Output of a DFT surrogate for real and hypothetical materials

ML-r²SCAN run on tetragonal ZrRh4Al5 (space group P4/mmm, no. 123), (110) surface finished: WF = 4.62 eV
ML-r²SCAN run on triclinic Na3Ga(PO4)2 (space group P-1, no. 2) finished: m_h* = 9.7 m_0
ML-r²SCAN+rVV10 run on trigonal PtS2(0001)/orthorhombic InS(010) (remark: this method failed a lab check) finished: separation work = 0.25 J m⁻²
ML-r²SCAN run on Au3Al/a-Al2O3 interface (remark: a learned potential made the glass; this method failed a lab check) finished: eWF = 4.35 eV
ML-r²SCAN+rVV10 with HSE06 band edges run on TiSe2/1L-GaTe junction (remark: this method failed a lab check) finished: n-type Schottky barrier = 1.67 eV
ML-r²SCAN run on orthorhombic Na2CdGe2Se6 (space group P212121, no. 19) (remark: without LO-TO splitting) finished: maximum zone-center phonon frequency (no LO-TO splitting) = 304 cm^-1
ML-r²SCAN+U+rVV10 run on FeO(OH)2 (space group C2/c), at 300 K finished: κ_lat without phonon-isotope scattering = 11.0 W m-1 K-1
ML-r²SCAN run on monoclinic Sr3Pd3Ga (space group C2/m, no. 12) finished: plasma frequency ω_p = 2.80 eV
ML-r²SCAN+rVV10 run on monolayer WS2 on Cr(110) finished: unrelaxed W_sep = 1.73 J m⁻²
ML-r²SCAN with HSE06 band edges run on Mg2B2O5 (space group P-1), Ni on Mg's site (remark: further charges may be stable) finished: ε(1-/0) − E_v = 5.27 eV
an ML model of the study of a defect (r²SCAN, against HSE06's band edges) run on monoclinic Ag2Ga2SeS3 (space group C2, no. 5), P substituting for S (P_S) (remark: further charges may be stable) finished: energy of formation of the defect with the Fermi energy at the gap centre, in the growth limit that favours it = 0.93 eV
ML-r²SCAN with HSE06 band edges run on monoclinic AgGeSiP3 (space group Cm, no. 8), N substituting for P (N_P) (remark: further charges may be stable) finished: ε(1-/0) − E_v = 0.22 eV
ML-HSE06 + spin-orbit coupling run on junction between ZnCdS (6.25% Zn) and InAlP (18.75% In), strained to InP (001) (remark: this method failed a lab check) finished: VBO (Zn0.0625Cd0.9375S relative to In0.1875Al0.8125P) = -0.84 eV
ML-r²SCAN with hybrid band edges run on a-Ho0.8Nb0.2O1.7/GaN gate stack (remark: a learned potential made the glass; this method failed a lab check; 4f levels left out) finished: CBO (Ho0.8Nb0.2O1.7 relative to GaN) = 1.29 eV
an ML model of a learned potential run on amorphous Al8Ba3S89 finished: ρ_mass = 2.13 g/cc
ML-r²SCAN with HSE06 band edges run on film of TiPt8 on AlSb(001) (remark: this method failed a lab check) finished: n-type Schottky barrier = 1.08 eV
ML-r²SCAN+rVV10 with HSE06 band edges run on Pt3Sn(111)/1L-antimonene junction (remark: this method failed a lab check) finished: n-type Schottky barrier = 0.82 eV
an ML model of a learned potential run on amorphous Si0.9Ti0.06Al0.04O1.644N0.224 finished: ρ_mass = 2.35 g/cc
ML-HSE run on amorphous 83GeO2·17Al2O3 (remark: a learned potential made the glass) finished: estimated electronic band gap taking tail states into account = 4.70 eV
ML-r²SCAN run on monoclinic Cs2Cu4P5Au2 (space group C2, no. 5) finished: plasma frequency ω_p = 2.99 eV
ML-r²SCAN+rVV10 run on rhombohedral CuPaVTe (space group R-3m, no. 166) finished: estimated band-gap energy = 0.00 eV
ML-r²SCAN run on EuPuF6 (space group Fm-3m) finished: estimated band-gap energy = 0.00 eV
ML-r²SCAN run on fcc ruthenium metal, dilute Sn impurity finished: E_sol relative to the pure solute element = 0.51 eV
ML-r²SCAN run on hexagonal MgNi3B2 (space group P6422, no. 181) (remark: without LO-TO splitting) finished: maximum zone-center phonon frequency (no LO-TO splitting) = 702 cm^-1
ML-r²SCAN run on Ta3Cr8Al (space group P3m1) finished: shear modulus of elasticity = 93 GPa
ML-HSE06 + spin-orbit coupling run on junction between GaAs and In0.0625Al0.9375As0.125P0.875, strained to GaAs (001) (remark: this method failed a lab check) finished: VBO (GaAs relative to In0.0625Al0.9375As0.125P0.875) = 0.83 eV
ML-r²SCAN+rVV10 run on cubic As3GaSe3 (space group I-43m, no. 217) finished: shear modulus of elasticity = 12.4 GPa
ML-r²SCAN run on hexagonal Sr16MgSnRh4N3 (space group P63/mmc, no. 194) finished: bulk resistivity at room temperature = 97 μΩ cm
ML-HSE run on amorphous Se76Ta24 oxynitride with 40% N (remark: a learned potential made the glass) finished: estimated electronic band gap taking tail states into account = 2.93 eV
ML-r²SCAN run on orthorhombic SmNb2Fe4 (space group Cmcm, no. 63), (130) surface finished: surface energy per unit area = 1.90 J m⁻²
ML-r²SCAN+rVV10 with HSE06 band edges run on orthorhombic TiSi(001) deposited on cubic InAs(110) (remark: this method failed a lab check) finished: n-type Schottky barrier = -0.41 eV
ML-r²SCAN run on hexagonal Ru3Co (space group P63/mmc, no. 194) finished: bulk elastic modulus = 302 GPa